* amorphous silicon aluminum oxynitride (Al/(Si+Al) = 0.38, N/(N+O) = 0.28): ML-r2SCAN+rVV10 (remark: a learned potential made the glass) modulus of elasticity in tension 138 GPa